{"formula": "LaYO3/PbTiO3 heterojunction (substrate: SrTiO3(001))", "xc": "an ML model of a dielectric-dependent hybrid with spin–orbit coupling", "remark": "this method failed a lab check", "valence-band edge of the first layer above that of the second layer [eV]": -1.07}
{"formula": "β-Al0.25In0.5Ga1.25O3/β-Ga1.75Al0.25O3 heterojunction (substrate: β-Al0.75Ga1.25O3(010))", "xc": "an ML model of a dielectric-dependent hybrid with spin–orbit coupling", "remark": "this method failed a lab check", "valence-band edge of the first layer above that of the second layer [eV]": 0.18}
{"formula": "SrSn0.25Zr0.75O3/BiScO3 heterojunction (substrate: Y0.5Bi0.5Sc0.25Lu0.75O3(001))", "xc": "an ML model of a dielectric-dependent hybrid with spin–orbit coupling", "remark": "this method failed a lab check", "valence-band edge of the first layer above that of the second layer [eV]": -1.34}
{"formula": "β-Ga0.5Al1.5O3/β-Ga2O3 heterojunction (substrate: β-AlIn0.5Ga0.5O3(010))", "xc": "an ML model of a dielectric-dependent hybrid with spin–orbit coupling", "remark": "this method failed a lab check", "valence-band edge of the first layer above that of the second layer [eV]": -0.15}
{"formula": "Y0.5La0.5InO3/SrSnO3 heterojunction (substrate: PrScO3(001))", "xc": "an ML model of a dielectric-dependent hybrid with spin–orbit coupling", "remark": "this method failed a lab check", "valence-band edge of the first layer above that of the second layer [eV]": 0.83}
{"formula": "BaTiO3/LaGaO3 on SrTiO3(001)", "xc": "an ML model of a dielectric-dependent hybrid with spin–orbit coupling", "remark": "this method failed a lab check", "valence-band edge of the first layer above that of the second layer [eV]": 0.43}
{"formula": "BaTi0.75Zr0.25O3/CaGe0.5Zr0.5O3 heterojunction (substrate: BaSn0.75Ti0.25O3(001))", "xc": "an ML model of a dielectric-dependent hybrid with spin–orbit coupling", "remark": "this method failed a lab check", "valence-band edge of the first layer above that of the second layer [eV]": 0.43}
{"formula": "PbSn0.25Hf0.75O3/LaLu0.5Sc0.5O3 heterojunction (substrate: Ba0.5Ca0.5TiO3(001))", "xc": "an ML model of a dielectric-dependent hybrid with spin–orbit coupling", "remark": "this method failed a lab check", "valence-band edge of the first layer above that of the second layer [eV]": 0.25}
{"formula": "AgTaO3/K0.5Na0.5SbO3 on SrZrO3(001)", "xc": "an ML model of a dielectric-dependent hybrid with spin–orbit coupling", "remark": "this method failed a lab check", "valence-band edge of the first layer above that of the second layer [eV]": 0.70}
{"formula": "CaSiO3/PbHfO3 heterojunction (substrate: YLuO3(001))", "xc": "an ML model of a dielectric-dependent hybrid with spin–orbit coupling", "remark": "this method failed a lab check", "valence-band edge of the first layer above that of the second layer [eV]": -0.79}
{"formula": "KNbO3/Pb0.5Ba0.5TiO3 heterojunction (substrate: SrGeO3(001))", "xc": "an ML model of a dielectric-dependent hybrid with spin–orbit coupling", "remark": "this method failed a lab check", "valence-band edge of the first layer above that of the second layer [eV]": -1.16}
{"formula": "BiSc0.25Ga0.75O3/AgTaO3 heterojunction (substrate: AgTaO3(001))", "xc": "an ML model of a dielectric-dependent hybrid with spin–orbit coupling", "remark": "this method failed a lab check", "valence-band edge of the first layer above that of the second layer [eV]": 0.23}
{"formula": "Bi0.5La0.5ScO3/BaZrO3 heterojunction (substrate: SrTiO3(001))", "xc": "an ML model of a dielectric-dependent hybrid with spin–orbit coupling", "remark": "this method failed a lab check", "valence-band edge of the first layer above that of the second layer [eV]": 1.30}
{"formula": "β-Al0.25In0.5Ga1.25O3/β-Ga1.75Al0.25O3 heterojunction (substrate: β-In0.25Ga1.75O3(010))", "xc": "an ML model of a dielectric-dependent hybrid with spin–orbit coupling", "remark": "this method failed a lab check", "valence-band edge of the first layer above that of the second layer [eV]": 0.06}
{"formula": "LaScO3/BiAl0.25Sc0.75O3 on LaGa0.5Sc0.5O3(001)", "xc": "an ML model of a dielectric-dependent hybrid with spin–orbit coupling", "remark": "this method failed a lab check", "valence-band edge of the first layer above that of the second layer [eV]": -0.93}
{"formula": "NaSb0.25Nb0.75O3/YScO3 heterojunction (substrate: SrTiO3(001))", "xc": "an ML model of a dielectric-dependent hybrid with spin–orbit coupling", "remark": "this method failed a lab check", "valence-band edge of the first layer above that of the second layer [eV]": -0.28}
{"formula": "β-Ga1.5In0.5O3/β-Al0.5In0.25Ga1.25O3 heterojunction (substrate: β-AlIn0.25Ga0.75O3(001))", "xc": "an ML model of a dielectric-dependent hybrid with spin–orbit coupling", "remark": "this method failed a lab check", "valence-band edge of the first layer above that of the second layer [eV]": 0.07}
{"formula": "YAl0.5Sc0.5O3/Ba0.5Ca0.5TiO3 on Na0.5Ag0.5SbO3(001)", "xc": "an ML model of a dielectric-dependent hybrid with spin–orbit coupling", "remark": "this method failed a lab check", "valence-band edge of the first layer above that of the second layer [eV]": -0.30}
{"formula": "Ba0.5Ca0.5Hf0.25Sn0.75O3/BiScO3 on SrTiO3(001)", "xc": "an ML model of a dielectric-dependent hybrid with spin–orbit coupling", "remark": "this method failed a lab check", "valence-band edge of the first layer above that of the second layer [eV]": -1.70}
{"formula": "β-Al1.25In0.5Ga0.25O3/β-Al0.25In0.5Ga1.25O3 heterojunction (substrate: β-Al1.5In0.25Ga0.25O3(001))", "xc": "an ML model of a dielectric-dependent hybrid with spin–orbit coupling", "remark": "this method failed a lab check", "valence-band edge of the first layer above that of the second layer [eV]": -0.31}
{"formula": "K0.5Na0.5Ta0.75Sb0.25O3/KTaO3 heterojunction (substrate: KTaO3(001))", "xc": "an ML model of a dielectric-dependent hybrid with spin–orbit coupling", "remark": "this method failed a lab check", "valence-band edge of the first layer above that of the second layer [eV]": -0.15}
{"formula": "SrTiO3/CaSnO3 heterojunction (substrate: Sr0.5Ca0.5ZrO3(001))", "xc": "an ML model of a dielectric-dependent hybrid with spin–orbit coupling", "remark": "this method failed a lab check", "valence-band edge of the first layer above that of the second layer [eV]": 1.12}
{"formula": "KNb0.75Ta0.25O3/SrTi0.75Zr0.25O3 heterojunction (substrate: YGa0.75Lu0.25O3(001))", "xc": "an ML model of a dielectric-dependent hybrid with spin–orbit coupling", "remark": "this method failed a lab check", "valence-band edge of the first layer above that of the second layer [eV]": -0.01}
{"formula": "YScO3/BiAl0.25Y0.75O3 on GdScO3(001)", "xc": "an ML model of a dielectric-dependent hybrid with spin–orbit coupling", "remark": "this method failed a lab check", "valence-band edge of the first layer above that of the second layer [eV]": -0.97}